Predictions of a model fitted to DFT for materials that may not exist.

Ni3GeO5 (space group P-1), (11-1) surface, from the bulk band edges
functional: ML-hybrid DFT (HSE06)
ionization potential: 6.70 eV